ML estimates for materials that may not exist (not calculations).

With ML-r2SCAN+rVV10, we obtain for triclinic Sn₃Te₃Se₈S₁₃ (P-1, triclinic) a shear modulus of 10.2 GPa.
Calculations on the monoclinic CdTe₂C₂N₂ (001) surface (C2/m, monoclinic) with an ML model of the study of adsorption in HSE06 (starting from r2SCAN+rVV10's structures) yield a CO adsorption energy (HSE06) of -0.07 eV.
With ML-r²SCAN, we obtain for rhombohedral Bi₁₄Sc₄₀C₅N₈ (R32, rhombohedral) a shear modulus of 58 GPa.
With ML-r²SCAN, we obtain for tetragonal IrCuAgF₆ (P4₂nm, tetragonal) a B0 of 76 GPa.